Crystal  Symmetry  Case  Theory  Result
GaVTiC  No. 164  -  ML-r2SCAN, quasi-harmonic to first order  α_V/3 at 300 K (r2SCAN) 7.6 ×10⁻⁶ K⁻¹
GaCoCrO4  No. 91  T = 300 K  ML-r2SCAN+U  κ_L (isotopically pure) 27.8 W m⁻¹ K⁻¹
P63mc CdSe(0001)A on R-3m TlAsSe2(0001)  -  -  ML-r2SCAN+rVV10 with HSE06 band edges  valence band offset (film relative to the substrate) -0.98 eV
MoRu3Ga2  P4/mmm  (101) surface  ML-r²SCAN  E_vac − E_F 4.58 eV